Rough figures, taken from calculations and perturbed at random.

The approximate DFT-HSE06 number for the binding energy Eb (positive = bound) for neutral pair from neutral constituents of Ba on Hf's site next to F on O's site in monoclinic HfO2 (P21/c) (remark: the host may rearrange around Ba_Hf(0)) is about 4.57 eV.
The binding energy Eb (positive = bound) for neutral pair from neutral constituents that approximate DFT-HSE06 assigns to N incorporated on the Te sublattice complexed with Cl incorporated on the Te sublattice (N_Te–Cl_Te) in zinc-blende ZnTe is about 3.07 eV.
Entry for interstitial H complexed with Al incorporated on the Mg sublattice (H_i–Al_Mg) in MgO (Fm-3m): approximate DFT-HSE06 binding energy Eb (positive = bound) for neutral pair from neutral constituents = about 2.8 eV.
As for the Al vacancy complexed with Mg incorporated on the Al sublattice (V_Al–Mg_Al) in rhombohedral LaAlO3 (remark: the host may rearrange around Mg_Al–v_Al(0)), the binding energy Eb (positive = bound) for neutral pair from neutral constituents with approximate DFT-HSE06 comes out at 1.4 eV.
Going by approximate DFT-HSE06, the binding energy Eb (positive = bound) for neutral pair from neutral constituents for C incorporated on the B sublattice complexed with C incorporated on the B sublattice (C_B–C_B) in c-BN should be 1.83 eV.
The binding energy Eb (positive = bound) for neutral pair from neutral constituents that approximate DFT-HSE06 assigns to Sn incorporated on the Ga sublattice complexed with Hf incorporated on the Ga sublattice (Sn_Ga–Hf_Ga) in monoclinic Ga2O3 is -0.04 eV.
Approximate DFT-HSE06 puts the binding energy Eb (positive = bound) for neutral pair from neutral constituents for As on N's site next to B on Ga's site in wurtzite GaN (P63mc) at about 1.24 eV.
